Surrogate-model predictions

{"compound": "orthorhombic Pd₃Te₂ (110) on monoclinic BiS₂ (101̄)", "method": "ML-predicted r2SCAN+rVV10", "remark": "this method failed a lab check: work of separation", "work of separation [J/m²]": 1.1}
{"compound": "trigonal NiTe₂ (0001) on rhombohedral ZrCl₂ (0001)", "method": "ML-predicted r2SCAN+rVV10", "remark": "this method failed a lab check: work of separation", "work of separation [J/m²]": 0.3}
{"compound": "cubic LiZn (110) on cubic Al (111)", "method": "ML-predicted r2SCAN+rVV10", "work of separation [J/m²]": 1.8}
{"compound": "cubic Ca (111) on tetragonal MnPt (001)", "method": "ML-predicted r2SCAN+rVV10", "work of separation [J/m²]": 2.8}
{"compound": "P63/mmc Ru(0001) on R-3m HgIn(01-12)", "method": "ML-predicted r2SCAN+rVV10", "work of separation [J/m²]": 2.9}
{"compound": "cubic Au (111) on cubic ZnTe (100)", "method": "ML-predicted r2SCAN+rVV10", "remark": "this method failed a lab check: work of separation", "work of separation [J/m²]": 1}
{"compound": "Fe (110)/TaSi₂ (0001) (C40 structure) interface", "method": "ML-predicted r2SCAN+rVV10", "remark": "this method has passed no lab check, and failed one on pairs that react", "work of separation [J/m²]": 4.8}
{"compound": "monoclinic NbAs₂ (101̄) on TaN (101̄0) [P6̄2m]", "method": "ML-predicted r2SCAN+rVV10", "work of separation [J/m²]": 2.3}
{"compound": "Ca (111)/N-terminated TaN (0001) (tungsten carbide structure) interface", "method": "ML-predicted r2SCAN+rVV10", "remark": "this method has passed no lab check, and failed one on pairs that react", "work of separation [J/m²]": 4.5}
{"compound": "hexagonal YCu₅ (101̄0) on triclinic HfZrO₄ (101) [baddeleyite (-101)]", "method": "ML-predicted r2SCAN+rVV10", "remark": "this method failed a lab check: work of separation", "work of separation [J/m²]": 2}
{"compound": "hexagonal Pt₂Ge (101̄0) on rhombohedral GeSb₂Te₄ (0001)", "method": "ML-predicted r2SCAN+rVV10", "remark": "this method failed a lab check: work of separation", "work of separation [J/m²]": 1.1}
{"compound": "P-6m2 WN(10-10) on I4/mmm WSi2(101)", "method": "ML-predicted r2SCAN+rVV10", "work of separation [J/m²]": 1.9}
{"compound": "orthorhombic PtGe (101) on monoclinic CuAl (112̄)", "method": "ML-predicted r2SCAN+rVV10", "work of separation [J/m²]": 2.6}
{"compound": "rhombohedral InF₃ (101̄4) on TiO₂ (101) [I4₁/amd]", "method": "ML-predicted r2SCAN+rVV10", "work of separation [J/m²]": 1.5}
{"compound": "I41/amd Mo2N(100) on Im-3m Mo(111)", "method": "ML-predicted r2SCAN+rVV10", "work of separation [J/m²]": 4.1}
{"compound": "P63/mmc PtSb(10-10) on Pnma Cs2S(100)", "method": "ML-predicted r2SCAN+rVV10", "remark": "this method failed a lab check: work of separation", "work of separation [J/m²]": 0.5}